{"compound": "TiV₂MoO₁₀", "space_group": "No. 85", "system": "(111) face, from the bulk band edges", "method": "ML-r2SCAN+U", "VBM depth below vacuum [eV]": 8.42}
{"compound": "La2Y2CuBiSe8", "space_group": "Pnma", "system": "(001) surface, from the bulk band edges", "method": "ML-DFT (r2SCAN)", "VBM depth below vacuum [eV]": 5.39}
{"compound": "Ba₂GeP₂", "space_group": "No. 14", "system": "(111̄) face, from the bulk band edges", "method": "ML-hybrid DFT (HSE06)", "VBM depth below vacuum [eV]": 3.06}
{"compound": "Sr₁₆WSi₇O₃₂", "space_group": "No. 1", "system": "(001) face, from the bulk band edges", "method": "ML-hybrid DFT (HSE06)", "VBM depth below vacuum [eV]": 2.70}
{"compound": "Mg₁₆ZrTi₇Mo₈O₄₈", "space_group": "No. 2", "system": "(010) face, from the bulk band edges", "method": "ML-hybrid DFT (HSE06)", "VBM depth below vacuum [eV]": 5.02}
{"compound": "Cu₂HgGeS₄", "space_group": "No. 31", "system": "(010) face, from the bulk band edges", "method": "ML-hybrid DFT (HSE06)", "VBM depth below vacuum [eV]": 5.70}
{"compound": "C4H3KN2O4", "space_group": "C2/c", "system": "(001) surface, from the bulk band edges", "method": "ML-r2SCAN+rVV10", "VBM depth below vacuum [eV]": 6.02}
{"compound": "CuMg2ZnS4", "space_group": "Cm", "system": "(001) surface, from the bulk band edges", "method": "ML-r2SCAN+rVV10", "VBM depth below vacuum [eV]": 5.82}
{"compound": "CuGaMoO₅", "space_group": "No. 29", "system": "(010) face, from the bulk band edges", "method": "ML-hybrid DFT (HSE06)", "VBM depth below vacuum [eV]": 6.64}
{"compound": "LiInF4", "space_group": "I41/amd", "system": "(110) surface, from the bulk band edges", "method": "ML-DFT (r2SCAN)", "VBM depth below vacuum [eV]": 9.89}
{"compound": "C₂H₆MnO₆P₂", "space_group": "No. 2", "system": "(010) face, from the bulk band edges", "method": "ML-hybrid DFT (HSE06)", "VBM depth below vacuum [eV]": 6.40}
{"compound": "PAsSe3", "space_group": "Pnma", "system": "(102) surface, from the bulk band edges", "method": "ML-r2SCAN+rVV10", "VBM depth below vacuum [eV]": 5.21}
{"compound": "Na₃Hf(PO₄)(P₂O₇)", "space_group": "No. 2", "system": "(001) face, from the bulk band edges", "method": "ML-hybrid DFT (HSE06)", "VBM depth below vacuum [eV]": 8.47}
{"compound": "NaSrAlO₃", "space_group": "No. 14", "system": "(111̄) face, from the bulk band edges", "method": "ML-DFT (r2SCAN)", "VBM depth below vacuum [eV]": 4.87}
{"compound": "NaSr₄Si₄N₈Br", "space_group": "No. 104", "system": "(100) face, from the bulk band edges", "method": "ML-hybrid DFT (HSE06)", "VBM depth below vacuum [eV]": 3.72}
{"compound": "LiZrPdGa", "space_group": "No. 216", "system": "(331) face, from the bulk band edges", "method": "ML-hybrid DFT (HSE06)", "VBM depth below vacuum [eV]": 3.81}
{"compound": "CsH2PO4·H2O", "space_group": "P21/m", "system": "(101) surface, from the bulk band edges", "method": "ML-r2SCAN+rVV10", "VBM depth below vacuum [eV]": 6.80}
{"compound": "Ba₃ZrS₅", "space_group": "No. 140", "system": "(100) face, from the bulk band edges", "method": "ML-r2SCAN+rVV10", "VBM depth below vacuum [eV]": 4.05}
{"compound": "GaPSeS₃", "space_group": "No. 1", "system": "(100) face, from the bulk band edges", "method": "ML-hybrid DFT (HSE06)", "VBM depth below vacuum [eV]": 6.98}
{"compound": "RuGe₂O₆", "space_group": "No. 15", "system": "(110) face, from the bulk band edges", "method": "ML-hybrid DFT (HSE06)", "VBM depth below vacuum [eV]": 7.22}
{"compound": "CaMg₂As₂", "space_group": "No. 139", "system": "(101) face, from the bulk band edges", "method": "ML-r2SCAN+rVV10", "VBM depth below vacuum [eV]": 3.76}
{"compound": "scandium orthotantalate", "space_group": "No. 141", "system": "(100) face, from the bulk band edges", "method": "ML-DFT (r2SCAN)", "VBM depth below vacuum [eV]": 8.04}
{"compound": "ZrGe₂O₆", "space_group": "No. 15", "system": "(001) face, from the bulk band edges", "method": "ML-hybrid DFT (HSE06)", "VBM depth below vacuum [eV]": 9.40}
{"compound": "Cu2UO2(PO4)2", "space_group": "C2/m", "system": "(001) surface, from the bulk band edges", "method": "ML-DFT (r2SCAN)", "VBM depth below vacuum [eV]": 7.23}